ML-r2SCAN+rVV10 with HSE06 band edges predicts that Pt(111)/single-layer WSi2N4 (remark: this method failed a lab check) has an electron barrier of 1.98 eV.
ML-r2SCAN+rVV10 with HSE06 band edges gives Ag(110)/single-layer PdSe2 (remark: this method failed a lab check) an electron barrier of 0.69 eV.
ML-r2SCAN+rVV10 with HSE06 band edges gives monolayer MoSSe (Se side down) on Ti(0001) (remark: this method failed a lab check) an electron barrier of 0.88 eV.
ML-r2SCAN+rVV10 with HSE06 band edges predicts that Ni(100)/single-layer MoSi2N4 (remark: this method failed a lab check) has an electron barrier of 0.01 eV.
ML-r2SCAN+rVV10 with HSE06 band edges predicts that IrTe2/single-layer WSSe (S side down) (remark: this method failed a lab check) has an electron barrier of 0.85 eV.
ML-r2SCAN+rVV10 with HSE06 band edges gives Ga(010)/single-layer MoSi2N4 (remark: this method failed a lab check) an electron barrier of 0.79 eV.
ML-r2SCAN+rVV10 with HSE06 band edges predicts that NbS2/single-layer MoSSe (Se side down) (remark: this method failed a lab check) has an electron barrier of 1.84 eV.
ML-r2SCAN+rVV10 with HSE06 band edges gives Ir(100)/single-layer Bi2Te3 (remark: this method failed a lab check) an electron barrier of -0.50 eV.